Surrogate-model predictions

surrogate HSE06 run on BN [F-43m], Se substituting for N adjacent to a single W atom replacing B finished: neutral binding energy = 2.78 eV
ML-r2SCAN run on SiO2 [P3221], substitutional F on the O sublattice diffusing with a O vacancy carrying total charge +3, α-quartz finished: kinetic barrier to long-range diffusion = 2.98 eV
ML-predicted r2SCAN run on zinc-blende ZnTe, Sn(Zn) diffusing via V(Zn) [0] finished: migration barrier = 1.5 eV
ML-estimated HSE06 run on 4H-SiC [P63mc], Bi_Si substitution next to O replacing a C atom (remark: shallow levels aren't counted) finished: ε(+3/+1) above the valence band maximum = 0.58 eV
ML-HSE06 run on cubic Sc2O3, one Na atom in an interstitial position as a nearest neighbour of a vacancy left by a missing O atom finished: binding energy for v_O(0) + Na_i(+1) → v_O–Na_i(+1) = 0.6 eV
estimated HSE06 run on zinc-blende GaP, S_P-V_Ga pair (remark: shallow levels aren't counted) finished: location of ε(+1/0) above the valence band edge = 0.01 eV
surrogate HSE06 run on C [Fd-3m], O in place of one C atom beside Ca on the C site finished: binding energy (positive if they attract) (Ca_C(-1) + O_C(0) → Ca_C–O_C(-1)) = 5.92 eV
ML-r2SCAN run on α-quartz GeO2 [P3121, trigonal], vanadium diffusing interstitially, q=0 finished: migration barrier = 0.55 eV
estimated r2SCAN run on Au [Fm-3m], vacancy-mediated As_Au (V_Au partner), fcc finished: diffusion barrier = 0.25 eV
estimated HSE06 run on zinc-blende GaSb [F-43m], Sb at an interstitial site immediately neighbouring Na on the Ga sublattice finished: binding energy (positive if they attract) (Na_Ga(-1) + Sb_i(+1) → Na_Ga–Sb_i(0)) = 0.92 eV
surrogate HSE06 run on β-Si3N4, C on the Si sublattice and Ga substituting for Si on neighbouring sites finished: charge-neutral pair binding energy = 0.93 eV
ML-predicted HSE06 run on monoclinic HfO2 [P21/c], single Ti atom replacing Hf as a nearest neighbour of the Fe_Hf substitutional defect (remark: shallow levels aren't counted) finished: transition level above valence band (+2/+1) = 0.22 eV
ML-predicted HSE06 run on HfZrO4 [Pc], K atom occupying a Zr site beside Ga substituting for Hf, an ordered alloy finished: binding energy (positive if they attract) (Fermi level at mid-gap) = 0.09 eV
ML-estimated HSE06 run on InGaZnO4 [P2/m], P on Ga's site next to Si on Ga's site, an ordered alloy finished: binding energy associated with P_Ga(0) + Si_Ga(+1) → P_Ga–Si_Ga(+1) = 0.25 eV
ML-HSE06 run on diamond cubic Si [Fd-3m], complex of a F_i interstitial and a Fe_i interstitial finished: binding energy of the complex formed via F_i(+1) + Fe_i(+1) → F_i–Fe_i(+2) = -0.18 eV
surrogate HSE06 run on rhombohedral LaAlO3, La substituting for O as a nearest neighbour of Be on the La sublattice finished: E_B (neutral) = 5.71 eV
ML-estimated HSE06 run on monoclinic ZrO2 [P21/c], Na atom at an interstitial site beside a V_Zr vacancy finished: pair binding energy (v_Zr(-2) + Na_i(+1) → v_Zr–Na_i(-1)) = 2.56 eV
ML-HSE06 run on β-Ga2O3, vacancy on the Ga site beside an As atom occupying an O site finished: fixed-charge binding energy (q = -2) = 2.81 eV
surrogate HSE06 run on wurtzite BeO [P63mc], interstitial H adjacent to Ga on the O sublattice (remark: shallow levels aren't counted) finished: thermodynamic charge transition level (-2/-4) from the valence band = 8.2 eV
ML-HSE06 run on hexagonal La2O3, nearest-neighbour configuration of a single H interstitial and the Nb_La substitutional defect finished: energy gain upon Nb_La(-2) + H_i(-1) → Nb_La–H_i(-3) = 0.14 eV
estimated r2SCAN run on germanium, Sb_i(+1) finished: migration enthalpy = 0.98 eV
ML-HSE06 run on ZrSiO4 [I41/amd], +2 state of diffusing Be interstitials, zircon-type finished: diffusion barrier = 0.55 eV
ML-estimated HSE06 run on AlN, Mn interstitial in the +3 charge state, wurtzite finished: migration barrier = 2.26 eV
surrogate HSE06 run on Cu2O [Pn-3m], Mn(i) in the +3 charge state, cuprite finished: energy barrier for diffusion (excluding formation) = 0.75 eV
ML-HSE06 run on rutile SnO2, Mn interstitial directly beside substitutional La on the Sn site (remark: shallow levels aren't counted) finished: position of the +1/0 level above the VBM = 2.58 eV
estimated r2SCAN run on TiO2 [I41/amd], Zn_Ti + V_Ti complex in charge state -6, anatase finished: migration barrier = 2.04 eV
ML-HSE06 run on bixbyite In2O3, 1NN complex of the Si_O substitutional defect with substitutional Zr on the In site (remark: shallow levels aren't counted) finished: ε(+5/+3) − E_V = 1.56 eV
ML-estimated HSE06 run on hafnon (HfSiO4), interstitial C atom next to a single B atom replacing Si finished: fixed-charge binding energy for B_Si(-1) + C_i(+2) → B_Si–C_i(+1) = 3.02 eV
surrogate HSE06 run on wurtzite GaN, Zn_Ga-Cu_i complex finished: binding energy (positive if they attract) (between neutral defects) = 3.79 eV
ML-estimated HSE06 run on zinc-blende ZnS, +3 state of interstitial Lu atoms finished: migration barrier = 1.35 eV
ML-predicted HSE06 run on sinoite (Si2N2O), first-neighbour pair formed by P on the O sublattice and the Se_O substitutional defect finished: binding energy (positive if they attract) (between neutral defects) = 0.33 eV
ML-HSE06 run on α-Al2O3, missing Al atom beside a Sr_Al substitution (remark: shallow levels aren't counted) finished: transition level above valence band (-2/-3) = 2.63 eV